Surrogate-model predictions

SiC, C-site As with an adjacent C vacancy in the +2 charge state, 4H by ML-estimated r2SCAN -> diffusion barrier 5.61 eV